Surrogate-model predictions

tungsten disilicide (001)/mercuric fluoride (100) stack / ML-estimated r2SCAN+rVV10 (remark: this method failed a lab check: work of separation) / work of separation per unit area: 3.5 J m-2
Zr-terminated zirconium diboride (0001) (aluminium diboride structure) covered by palladium (001) / ML-estimated r2SCAN+rVV10 (remark: this method has passed no lab check, and failed one on pairs that react) / interface separation energy: 5.7 J m-2